ML-r²SCAN gives kesterite Ag2ZnSnTe4 a r2SCAN band gap before spin-orbit correction of 0.41 eV.
ML-r²SCAN gives Ge8H16Br2S2Se (C2/c) a r2SCAN band gap before spin-orbit correction of 2.76 eV.